Surrogate-model predictions

* Hf0.5Zr0.5O2 in hafnia's polar orthorhombic form, with Hf and Zr in alternate (001) planes, interstitial H paired with the Mn interstitial at nearest-neighbour distance: ML-HSE06 pair binding energy (H_i(+1) + Mn_i(+1) → H_i–Mn_i(+2)) 0.08 eV
* hafnon, HfSiO4, vacancy left by a missing Si atom immediately neighbouring the Na interstitial: surrogate HSE06 (remark: shallow levels aren't counted) E(0/-3) − E_VBM 2.58 eV
* β-Ga2O3, Lu at a site normally held by Ga next to the V_Ga defect: ML-HSE06 energy lowering upon pairing, Lu_Ga(0) + v_Ga(+1) → Lu_Ga–v_Ga(+1) 0.01 eV
* cubic BN, substitutional F on the N site immediately neighbouring the V_B defect: estimated HSE06 energy gain upon F_N(+2) + v_B(-2) → F_N–v_B(0) 5.17 eV
* zinc-blende GaAs [F-43m], Sn substituting for Ga directly beside the Nb_Ga substitutional defect: ML-estimated HSE06 (remark: shallow levels aren't counted) ε(+3/+2) − E_V 0.11 eV
* corundum (Al2O3), Sn on Al's site next to interstitial Mn: surrogate HSE06 Fermi-level-dependent binding energy at mid-gap -0.23 eV
* C [Fd-3m], vacancy-mediated Ti diffusion, diamond-cubic, on C's site, paired with a vacancy of C, charge -2: ML-HSE06 activation energy for migration 8.47 eV
* wurtzite AlN, interstitial Na next to interstitial O: estimated HSE06 binding energy (positive if they attract) (Na_i(+1) + O_i(0) → Na_i–O_i(+1)) 0.56 eV
* alpha-quartz SiO2, complex of Fe at a Si site and S in place of one O atom: ML-estimated HSE06 (remark: shallow levels aren't counted) +2/+1 charge-state transition energy above the VBM 0.92 eV
* In0.5Ga0.5As, with In and Ga in alternate (001) planes (the real alloy is mostly random), P on In's site next to interstitial Ni: ML-predicted HSE06 (remark: shallow levels aren't counted) E(+2/+1) − E_VBM 0.33 eV
* 4H-SiC, H_C-K_i pair: estimated HSE06 (remark: shallow levels aren't counted) E_C − ε(0/-1) 1 eV
* fluorite CaF2, Ni substituting for Ca next to an extra, interstitial H atom: estimated HSE06 binding energy (positive if they attract) (Ni_Ca(-2) + H_i(-1) → Ni_Ca–H_i(-3)) -0.23 eV